Estimates, from a fitted model

Columns: ML-estimated low-frequency dielectric constant; ML-estimated Debye temperature [kelvin]
Be0.15Zn0.85O 8.2 469
Li3.12P0.8Sb0.2O4 6.8 610
orthorhombic K2MnS1.4O0.6 (Ibam, No. 72) 9.1 251
Li3AuS3 11.4 247
Sr0.34Ba0.66ZrO3 48.2 526
NiPtBr6 6.4 163
KNaO 10.3 369
Ca2O15Sr3Ta4 35.0 418
Nd0.89Gd0.11AlO3 21.0 594
Br11Cs7Cu2 6.0 113
Sc0.85Fe0.15Mn2TaO6 23.2 476
CaGe2(BO4)2 8.0 563
Ba2Br8WS 8.8 130
Na4BaP6O18 6.5 427
Sr2Ti(GeO4)2 20.6 364
YGa3Pb2S8 24.4 238
Sr3SmGaO6 17.6 404
MgAl2Ag2TeSe4 8.6 201
Be0.2Zn0.8O 8.1 490
Ag3ClN2O6 7.8 174
hexagonal MgO3Y (P6_3cm, No. 185) 12.3 579
DySiNbO6 17.6 498
monoclinic Rb4IrO4 (C2/m, No. 12) 8.9 192
Cu1.92O0.96N0.1104P0.0096 7.9 210